an ML model of a learned potential predicts that amorphous GaO0.965N0.357 has a density of 4.41 g cm⁻³.